Surrogate-model predictions for known or invented materials (not simulated directly):

Task: estimate the ML-r²SCAN+U result for GaCo3O6 in C2/m (at 300 K).
Answer: tunnelling percent of conductivity 0.9

Q: What does ML-r²SCAN+rVV10 give for MgZrTe3 in P21/m (at 300 K)?
A: The tunnelling percent of conductivity is 6.5.

Q: What does ML-r²SCAN+U give for NiFe(PO4)2 in P21/m (at 300 K)?
A: The tunnelling percent of conductivity is 5.7.

Task: estimate the ML-r²SCAN result for NaCuZrSe3 in Cmcm (at 300 K).
Answer: tunnelling percent of conductivity 15.9